Predictions of a model fitted to DFT (not calculations).

| Crystal | Symmetry | Functional | Remark | Result |
|---|---|---|---|---|
| UEuCl6 | C2/c | ML-HSE06 | - | estimated band gap Eg 0.99 eV |
| InP(110) [F-43m]/SrAgP(10-12) [P63/mmc] interface | - | ML-r2SCAN+rVV10 with HSE06 band edges | - | valence-band edge of InP above that of SrAgP -1.07 eV |
| MoNbLiO6(0 1 0) slab | Pbcn | ML-r2SCAN | - | IP 8.18 eV |
| a-Al0.7La0.3O1.29N0.14/GaN stack | - | ML-r2SCAN with hybrid band edges | a learned potential made the glass; this method failed a lab check | conduction-band edge of Al0.7La0.3O1.29N0.14 above that of GaN 2.10 eV |